TiAsSbO$_{6}$ (P$\bar{3}$1c, no. 163) | ML-r2SCAN + SOC | conduction band spin splitting parameter α$_{c}$ 0.0000 eV Å
C$_{10}$H$_{9}$SO$_{3}$ (P$\bar{1}$, no. 2) | ML-r2SCAN + SOC | conduction band spin splitting parameter α$_{c}$ 0.0000 eV Å
C$_{12}$H$_{9}$I$_{3}$N$_{2}$Zn (P$\bar{1}$, no. 2) | ML-r2SCAN + SOC | conduction band spin splitting parameter α$_{c}$ 0.0000 eV Å
C$_{14}$H$_{10}$N$_{4}$S$_{2}$ (P2$_{1}$/c, no. 14) | ML-r2SCAN + SOC | conduction band spin splitting parameter α$_{c}$ 0.0000 eV Å
BaPH (R3m, no. 160) | ML-r2SCAN + SOC | conduction band spin splitting parameter α$_{c}$ 0.1155 eV Å
RbLaSi(CN$_{2}$)$_{4}$ (I$\bar{4}$, no. 82) | ML-r2SCAN + SOC | conduction band spin splitting parameter α$_{c}$ 0.1305 eV Å
Ga$_{2}$GeSb$_{3}$ (C2/m, no. 12) | ML-r2SCAN + SOC | conduction band spin splitting parameter α$_{c}$ 0.0000 eV Å
Rb$_{4}$Re$_{2}$O$_{9}$ (C2/c, no. 15) | ML-r2SCAN + SOC | conduction band spin splitting parameter α$_{c}$ 0.0000 eV Å
K$_{3}$BP$_{2}$ (P2$_{1}$/c, no. 14) | ML-r2SCAN + SOC | conduction band spin splitting parameter α$_{c}$ 0.0000 eV Å
Cu$_{3}$BiPtCl$_{8}$ (P$\bar{3}$, no. 147) | ML-r2SCAN + SOC | conduction band spin splitting parameter α$_{c}$ 0.0000 eV Å
CaYBiO$_{4}$ (C2/m, no. 12) | ML-r2SCAN + SOC | conduction band spin splitting parameter α$_{c}$ 0.0000 eV Å
Zn$_{2}$O(CN$_{2}$) (P4/nmm, no. 129) | ML-r2SCAN + SOC | conduction band spin splitting parameter α$_{c}$ 0.0000 eV Å